Q: What does ML-r²SCAN with HSE06 band edges give for an arsenic monovacancy (V_As) in neodymium arsenate (NdAsO4) [No. 141] (at the allowed chemical potentials that minimize its formation energy) (remark: further charges may be stable)?
A: The defect formation enthalpy with the Fermi energy at midgap is 6.24 eV.

Q: What does ML-r²SCAN give for amorphous Si55Ta30Y15 oxynitride with 30% N (remark: a learned potential made the glass)?
A: The estimated E_gap (incl. tail states) is 2.76 eV.

Task: estimate the ML-r²SCAN+rVV10 result for melt-quenched amorphous Ge63Te26Sb11 (remark: a learned potential made the glass).
Answer: E 45.9 GPa

Q: What does ML-r²SCAN+rVV10 give for AlTl4PS6 [No. 1]?
A: The estimated band gap E_g is 1.77 eV.